compound; space group; system; theory; remark; result
amorphous Al2O3–B2O3–PbO–CaO (42.5 mol% Al2O3, 15 mol% B2O3, 23.6 mol% PbO, 18.9 mol% CaO); -; -; ML-r²SCAN with HSE06's shift; "a learned potential made the glass; this method failed a lab check"; predicted E_Tauc 4.39 eV
nickel(001)/FeSi-structured rhodium silicide (001) stack; -; -; ML-r²SCAN+rVV10; this method failed a lab check; separation work 4.02 J/m^2
GaAs/Si0.40625Ge0.53125Sn0.0625 on InP(001); -; -; ML-HSE06 + SOC; this method failed a lab check; valence-band offset (GaAs minus Si0.40625Ge0.53125Sn0.0625) -0.26 eV
amorphous Ho0.8Hf0.2O1.6 on Si3Ge; -; -; ML-r²SCAN with hybrid band edges; "a learned potential made the glass; this method failed a lab check; 4f levels left out"; conduction band offset (Ho0.8Hf0.2O1.6 relative to Si3Ge) 1.89 eV
β-Ga2O3/β-AlGaO3 heterostructure, pseudomorphic on β-Al0.5In0.25Ga1.25O3(001); -; -; an ML model of a dielectric-dependent hybrid + SOC; this method failed a lab check; valence-band offset (β-Ga2O3 minus β-AlGaO3) 0.10 eV
RbErO2; C2/m, No. 12; -; ML-DFT (r2SCAN); -; modulus of rigidity (G) 49.0 GPa
Bi3SbS6; P21/m, No. 11; -; ML-hybrid DFT (HSE06); -; predicted electronic band gap 1.58 eV
C14H15AlBCl4NO2; P-1; -; ML-r²SCAN+rVV10; -; effective mass of holes 10.1 m0
cubic zinc sulfide (110) grown on chromium nitride (100); -; -; ML-r²SCAN+rVV10 with HSE06 band edges; -; valence-band offset (ZnS minus CrN) -1.15 eV
Cu2NbSi (112) surface; Cmcm, No. 63; -; ML-DFT (r2SCAN); -; work function 4.64 eV
ZnFe2O4; R-3; -; ML-r²SCAN+U and HSE06; -; low-frequency dielectric constant 8.9
monolayer bismuth telluride in contact with purple plague (111); -; -; ML-r²SCAN+rVV10 with HSE06 band edges; this method failed a lab check; ΦBn -0.87 eV
AlAs0.625Sb0.375/InP0.875Sb0.125 heterostructure, pseudomorphic on InP(001); -; -; ML-HSE06 + SOC; this method failed a lab check; valence-band offset (AlAs0.625Sb0.375 minus InP0.875Sb0.125) 0.03 eV
BaSr5O6; C2/m, No. 12; -; ML-DFT (r2SCAN); -; effective mass of holes 1.58 m0
InPt3S6; P6322, No. 182; -; ML-DFT (r2SCAN); -; K0 72 GPa
Li6TiMn3Sn2O12; Cmcm, No. 63; -; ML-r²SCAN and PBEsol+U; -; high-frequency relative permittivity 4.32
SrNdMnRuO6; P21, No. 4; -; ML-r²SCAN+U; -; formation energy per atom -2.57 eV per atom
a-HfO2–Nb3Zr interface; -; -; ML-DFT (r2SCAN); "a learned potential made the glass; this method failed a lab check"; eWF 3.64 eV
P21/c La2Si2O7(011) on Pmna PdP2O6(010); -; -; ML-r²SCAN+rVV10 with HSE06 band edges; -; valence-band offset (La2Si2O7 minus PdP2O6) 1.47 eV
MgInAsTe; C2, No. 5; temperature: 300; ML-DFT (r2SCAN); -; isotope-pure κph at T = 300 K, averaged over directions (BTE, r2SCAN) 7.9 W/m·K
amorphous SiO2/HfO2 stack with an oxide layer whose cations are 75% calcium and 25% barium; -; -; ML-DFT (r2SCAN); "a learned potential made the glass; this method failed a lab check; the HfO2 is largely crystalline"; threshold-voltage change (ΔVTH) -1.045 V
Ga8As7Sb; F-43m; Ge on Sb's site; ML-hybrid DFT (HSE06); further charges may be stable; trap level Et − Ev (−1/0) 0.03 eV
CuPdSbS3; P212121, No. 19; -; ML-r²SCAN+rVV10; -; formation energy per atom -0.38 eV per atom
Fm-3m RbF(100) on P63/mmc WSe2(0001); -; -; ML-r²SCAN+rVV10 with HSE06 band edges; -; valence-band offset (RbF minus WSe2) -2.57 eV